Learned estimates of DFT results for known or invented materials.

Calculations on HfVZn4 in Ibam with ML-r2SCAN, from the Fermi surface yield a mean plasma energy ħω_p of 2.63 eV. With ML-r2SCAN, we obtain for Ba2Cu4Zn5 in C2/m, no. 12 a ħω_p of 3.67 eV. With ML-r2SCAN+rVV10, we obtain for Y4SiTe3 in I4/mmm a ħω_p of 3.82 eV. Calculations on Mn5As in C2/m, no. 12 with ML-r2SCAN yield a ħω_p of 3.19 eV. With ML-r2SCAN, we obtain for TiVAu in P4/nmm a ħω_p of 3.17 eV. With ML-r2SCAN, we obtain for CoRuW in Aea2, no. 41 a ħω_p of 2.95 eV. With ML-r2SCAN, we obtain for Zr4AuSm2Sb in P-6m2 a ħω_p of 2.57 eV. Calculations on YW2Al in C2/m, no. 12 with ML-r2SCAN yield a ħω_p of 3.07 eV.